Estimates, from a fitted model

Columns: ML-estimated volume per atom [Å³]; ML-estimated formation enthalpy [eV per atom]; ML-estimated linear thermal expansion coefficient [×10⁻⁶ K⁻¹]
Gd₂DyFeSi₂O₁₀: 12.21, -3.31, 6.4
MnBiRh: 20.2, -0.23, 11.2
Sr₃In₃Ga₃N₈: 14.84, -0.57, 8.3
Na₉Ga₃P₈O₂₉: 12.73, -2.54, 18.8
Ga₂CuRu₃S₁₀ (Pmna): 17.52, -0.64, 8.7
TbFe4Hg8: 18.81, -0.01, 20.5
Nd₂Cu₂Ho: 24.9, -0.22, 15.5
Gd₁.₉₄Nd₀.₀₆CuO₄: 12.81, -2.96, 11.3
NiC₄OF₉: 12.87, -1.63, 25.4
Ta₃Ni₅BrO₁₂: 11.71, -2.14, 9.1
Sr₃PN: 25.3, -1.03, 12.2
HgPrSn₂S₆: 23.2, -0.92, 13.7
NaFeBP₂Se₁₁: 26.0, -0.32, 18.1
Ba₁.₈₈Ca₀.₁₂Cu₂AlF₁₂: 13.10, -3.16, 16.5
PrV4NO12: 14.61, -2.43, 8.3
La₄SiCl₃O: 26.0, -2.31, 15.2
Na₃Bi₂: 30.7, -0.42, 32.7
RbCsP₂O₆: 17.74, -2.56, 27.2
RbNa₆AsH₁₂F₆: 12.66, -1.29, 34.4
Sr₂Mg(OH)₆: 9.98, -1.97, 15.6
NiCrBiF: 15.93, -0.91, 16.2
N₂BaH₄: 12.29, -0.55, 19.0
Li₁₀CaTiBrN₅: 11.60, -0.96, 18.5
PrOF: 15.18, -4.16, 12.6